Neural-network predictions for materials that may not exist.

We ran ML-r2SCAN meta-GGA on the (01-12) surface of Sc2ZnV3 (space group R-3m) and found that its work function is 3.45 eV.
When amorphous Ca0.7Si0.3O1.3 on SiGe3 is calculated with ML-r2SCAN with hybrid band edges (remark: a learned potential made the glass; this method failed a lab check), the electron barrier is 2.55 eV.
When silver orthosilicate (space group P4_2/n) is calculated with ML-r2SCAN meta-GGA (remark: without LO-TO splitting), the highest zone-center phonon is 894 cm-1.
We ran ML-r2SCAN meta-GGA on a-Si0.82Y0.18O0.62N0.86 (remark: a learned potential made the glass) and found that its static dielectric constant is 9.5.
We ran ML-r2SCAN+rVV10 on the (103) surface of Fr2AgF8 (space group I4/mmm) and found that its ionization potential is 8.09 eV.
When the KNbO3/KTaxNb1−xO3 (x = 0.25) heterojunction, strained to SrTiO3 (001) is calculated with an ML model of a dielectric-dependent hybrid+SOC (remark: this method failed a lab check), the hole barrier from the first layer into the second is 0.05 eV.
When SrGaRhO6 (space group P1) is calculated with ML-r2SCAN+U, the hole mass is 7.2 m_e.
When Ru2MgSi (space group P4/mmm) is calculated with ML-r2SCAN meta-GGA, the bulk modulus is 201 GPa.
We ran ML-r2SCAN meta-GGA on PbZr2O (space group Pnna) and found that its resistivity at 300 K is 59 μΩ cm.
We ran ML-r2SCAN+rVV10 on C22H24N4O4Zn (space group P-1) and found that its formation energy is -0.20 eV/atom.
When Tl(0001) on HfO2(100) (polar orthorhombic hafnia structure) is calculated with ML-r2SCAN+rVV10 with HSE06 band edges, the electron barrier is 1.46 eV.
When a (10-12) slab of SrNiAs (space group P6_3/mmc) is calculated with ML-r2SCAN meta-GGA, the surface energy is 0.86 J/m2.